Read every value below as a machine-learned estimate of what the stated method would give, not as a calculation or measurement. Some random noise has been added.

Result for the interface between NiAl(110) and B-ended aluminium diboride-type ZrB2(0001) containing H at 13.8 atoms per nm² (remark: this method has passed no lab check, and failed one on pairs that react), surrogate r2SCAN+rVV10 level, relaxed work of separation: 1.1 J/m2.
Going by surrogate r2SCAN, the work of separation after relaxation for the interface between Pd(111) and delafossite-type PdCoO2(01-12) containing B at an areal density of 5.8 nm^-2 (remark: not checked against measurements) should be 2.1 J/m².
In the case of Cu(001) in contact with ZrO2-ended cubic perovskite-type BaZrO3(001) across an interface containing C at a dose of 5.7e14 cm^-2 (remark: this method failed a lab check: a work of adhesion's change between two substrates), the film-substrate work of separation (including relaxation, with the impurity remaining on the surface where it is more stable) from surrogate r2SCAN+rVV10 is about 0.8 J/m².
What does surrogate r2SCAN give for the work of adhesion (energy per area to part the interface into relaxed surfaces, leaving the impurity where the energy is lower) of an overlayer of Ag(111) on molybdenum disilicide-type WSi2(001) with an amount of P equivalent to 1/2 ML at the buried interface (remark: not checked against measurements)? 0.36 J/m2.
Modelling Mg(0001) deposited over 9.2e14 Ti atoms per square centimetre on YSi(010) (CrB structure) (remark: this method has passed no lab check, and failed one on pairs that react) with surrogate r2SCAN+rVV10, one finds that the impurity-modified work of separation is about 2.3 J/m².
According to surrogate r2SCAN+rVV10, the relaxed work of adhesion for the Ag(111)/Fe2P-type Pd2Si(10-11) stack with Cl at 1/2 monolayer coverage between the layers (remark: this method has passed no lab check, and failed one on pairs that react) equals about 1.0 J/m².
Checked the surrogate r2SCAN work of separation for BaO-ended cubic perovskite-type BaZrO3(001) covered first with F at 3.6 atoms per nm² and then with Sr(001) (remark: not checked against measurements) and got 0.9 J/m2.
